NiSbZr₂ in Pnma, orthorhombic, (001) face by ML-r²SCAN+rVV10 => workfunction 3.93 eV
Ca5Bi3F in I4/mcm, at 300 K by ML-r²SCAN+rVV10 => lattice thermal conductivity without isotope scattering 1.04 W/(m K)
amorphous Hf₀.₄₆Ti₀.₂₅Si₀.₂₄Al₀.₀₅O₁.₉₇₅ by ML-r²SCAN+rVV10 (remark: a learned potential made the glass) => Young's modulus of elasticity 115 GPa
Nb₆Se₂Te in C2/m, monoclinic by ML-r²SCAN+rVV10 => plasma frequency 2.68 eV
amorphous SiAlOxNy (Si:Al = 89:11, O:N = 43:57) by ML-r²SCAN with HSE06's shift (remark: a learned potential made the glass; this method failed a lab check) => predicted Tauc bandgap Eg 5.08 eV
Sb₃Ir on top of HfSiO₄, with 2 interfacial O atoms per nm² by ML-r2SCAN meta-GGA (remark: a learned potential made the glass) => ideal work of separation with unrelaxed surfaces 0.75 J m-2
amorphous SiGaMgOxNy (Si:Ga:Mg = 83:13:4, O:N = 88:12) by ML-r2SCAN meta-GGA (remark: a learned potential made the glass) => predicted Eg (with band tails) 3.79 eV
amorphous Ge46Y14Sb29In11 by ML-r²SCAN+rVV10 (remark: a learned potential made the glass) => gravimetric density 5.86 g/cm^3